Surrogate-model predictions

Crystal & Method & Work of separation [J/m²] \\
\hline
orthorhombic Sr2Nb2O7(010) on top of cubic InSb(110) & surrogate r2SCAN+rVV10 & 0.26 \\